Surrogate-model predictions for materials that may not exist:

Calculations on Y$_3$Ge$_3$Mo$_2$W$_4$Au$_3$ (Imm2, #44) with ML-r2SCAN yield an elastic stiffness C12 of 113 GPa.
Calculations on Si$_2$IrB$_{10}$ (Pbam, #55) with ML-r2SCAN yield an elastic stiffness C12 of 133 GPa.
With ML-r2SCAN, we obtain for Pd$_2$PtSn (P4/mmm, #123) an elastic stiffness C12 of 154 GPa.
Calculations on Tl2Sb2S6 (Pc) with ML-r2SCAN+rVV10 yield an elastic stiffness C12 of 14 GPa.